Estimates, from a fitted model

ML-estimated fusion temperature [kelvins]
CdCuSb is 893
HfTi2 is 1864
BaSc2 is 1172
Sb1.4Bi0.6FeS4 is 969
Cs3Sb2 is 838
Li2La is 711
Hg0.12Bi0.88 is 488
InTeCl is 814
Y4ICl6 is 1114
BaSb5 [P6/mmm] is 877
Y2O2Se [P-3m1] is 2350
Ce3Ti is 858
Ag3SbTe3 is 730
NiBiAu is 981
SrTi3PbO8 is 1691
Sb2Ir3Rh2 [C2/m] is 1599
K3RhI6 is 723
CsAlTe2 is 1067
Ba3Al2(SH)12 is 780
NaCrCl4 [P-6, #174] is 741
KPrMo2O8 is 1430
RbFeBr4 is 631
SrBa2WN4 is 1732
Rb3Tb2Br9 is 992